Provenance: each value below was estimated by a machine-learned model emulating the named method, and none was calculated or measured. Some random noise has been added.

Using ML-HSE06, we find that the sequential binding energy (energy with which the preformed neutral cluster holds one further neutral interstitial) for silicon containing an extra S atom between lattice sites attached to a vacancy decorated with three Sn on adjacent substitutional sites is 4.0 eV.
Using ML-r2SCAN, we find that the film-substrate work of separation (including relaxation, with the impurity remaining on the surface where it is more stable) for MoSi2(001) (molybdenum disilicide structure) covered first with 3/4 ML of C and then with Tl(0001) (remark: not checked against measurements) is 0.6 J/m2.
For the bulk-to-interface transfer energy (dopant energy at the best interface site minus that in the semiconductor) of the Bi (arsenic type)/Si(001) interface with substitutional As on the Si site (remark: an idealized interface), ML-r2SCAN yields -0.4 eV.
The ML-HSE06 prediction for the pair dissociation energy (energy needed to split the neutral pair into isolated neutral defects) of a single Mn interstitial directly beside B on the Si sublattice in SiGe (F-43m) is 1.2 eV.
Here the segregation energy (negative when the best interface site is more stable than a site inside the semiconductor) for Hf at an interstitial site at the amorphous TaYO4/Si(001) interface (remark: an idealized interface; a learned potential made the glass) is given by ML-r2SCAN as about -1.31 eV.
The ML-r2SCAN data give the relaxed film-substrate work of separation for 4H-type SiC(11-20) coated with Ga(010), with a sheet density of 7.5e14 F atoms per cm² at the boundary (remark: not checked against measurements) as about 1.7 J/m2.
Using ML-r2SCAN+rVV10, we find that the relaxed film-substrate work of separation for Ni(111)/corundum-type Al2O3(11-20) with H at a dose of 8.4e14 cm^-2 between film and substrate (remark: this method failed a lab check: a work of adhesion's change between two substrates) is 0.97 J/m2.
